Cs$_{3}$ScAs$_{2}$ in Ibam; ML-r2SCAN+rVV10 (remark: without LO-TO splitting); ω$_{max}$(Γ) 266 cm-1
I-42d CuPN2(100) on P63mc BeO(10-10); ML-r2SCAN+rVV10 (remark: this method failed a lab check); work of separation 0.88 J/m^2
Cs3K3NiI4Br4 in P1; ML-r2SCAN+U+rVV10; CBM effective mass 21.5 m_0
Ta$_{2}$CrPt$_{9}$ in P4/mmm; ML-r2SCAN, quasi-harmonic to first order; r²SCAN orientation-averaged coefficient of linear thermal expansion at 300 K 8.0 ppm/K
YZrAsS$_{5}$(010) slab in Pna2$_{1}$, from the bulk band edges; ML-r2SCAN+rVV10; ionization energy 6.30 eV
ZrPtGe(001) deposited on Y$_{3}$TaO$_{7}$(110); ML-r2SCAN+rVV10 with HSE06 band edges (remark: this method failed a lab check); n-type SBH 1.13 eV
Fe$_{3}$CoNi$_{2}$P$_{4}$O$_{16}$ in P6$_{3}$mc; ML-HSE06; electronic contribution to the dielectric constant 3.42
Ni in P63/mmc, dilute In solute; ML-r²SCAN; ΔH$_{sol}$ (elemental solute reference) 0.32 eV